Values estimated by a neural network for real and hypothetical materials (not first-principles results).

Zn0.4375Cd0.5625Se/AlAs on Zn0.5Cd0.5Se(001) by ML-HSE06+SOC (remark: this method failed a lab check) => valence band offset ΔE_v (positive if lower in AlAs) -0.52 eV